Surrogate-model predictions

{"compound": "rhombohedral B13C2 (0001) on a palmierite-type Ba3P2O8 (0001) substrate", "method": "ML-estimated r²SCAN+rVV10", "remark": "this method failed a lab check: work of separation", "W_sep [J/m^2]": 1.1}
{"compound": "fluorite-type HgF2 (111) on a tetragonal Zr3GeO8 (001) substrate", "method": "ML-estimated r²SCAN+rVV10", "W_sep [J/m^2]": 1.9}